# Approximate values from a learned model

Calculations on Zr2PtS6 in bilayer form with ML-r2SCAN+rVV10 (remark: this method failed a lab check) yield a W_sep of 0.294 J m-2.

With ML-r2SCAN+rVV10, we obtain for TaMn2I2 in bilayer form (remark: this method failed a lab check) a W_sep of 0.293 J m-2.

With ML-r2SCAN+rVV10, we obtain for TaPt2S3 in bilayer form (remark: this method failed a lab check) a W_sep of 0.399 J m-2.

With ML-r2SCAN+rVV10, we obtain for PbBi2S4 in bilayer form (remark: this method failed a lab check) a W_sep of 0.280 J m-2.

Calculations on SnCPH3O3 in bilayer form with ML-r2SCAN+rVV10 (remark: this method failed a lab check) yield a W_sep of 0.205 J m-2.

Calculations on NaBr(H2O)2 in bilayer form with ML-r2SCAN+rVV10 (remark: this method failed a lab check) yield a W_sep of 0.389 J m-2.

With ML-r2SCAN+rVV10, we obtain for bilayer CdAl2S4 (remark: this method failed a lab check) a W_sep of 0.307 J m-2.

Calculations on ZrO2 in bilayer form with ML-r2SCAN+rVV10 (remark: this method failed a lab check) yield a W_sep of 0.399 J m-2.

Calculations on AgAcP2Se6 in bilayer form with ML-r2SCAN+rVV10 (remark: this method failed a lab check) yield a W_sep of 0.266 J m-2.

Calculations on Ni2LuSe2 in bilayer form with ML-r2SCAN+rVV10 (remark: this method failed a lab check) yield a W_sep of 0.397 J m-2.

With ML-r2SCAN+rVV10, we obtain for IrSe2 in bilayer form (remark: this method failed a lab check) a W_sep of 0.612 J m-2.

Calculations on TaFeSe3 in bilayer form with ML-r2SCAN+rVV10 (remark: this method failed a lab check) yield a W_sep of 0.315 J m-2.

With ML-r2SCAN+rVV10, we obtain for MgTl2Se4 in bilayer form (remark: this method failed a lab check) a W_sep of 0.275 J m-2.

With ML-r2SCAN+rVV10, we obtain for RuPSe3 in bilayer form (remark: this method failed a lab check) a W_sep of 0.308 J m-2.

Calculations on bilayer Mn(OH)2 with ML-r2SCAN+rVV10 (remark: this method failed a lab check) yield a W_sep of 0.568 J m-2.

Calculations on BaPS3 in bilayer form with ML-r2SCAN+rVV10 (remark: this method failed a lab check) yield a W_sep of 0.238 J m-2.